# Output of a DFT surrogate for real and hypothetical materials

* FeB-structured HfSi(111)–Sr(001) interface: ML-r²SCAN+rVV10 (remark: this method failed a lab check) work of separation 1.5 J/m²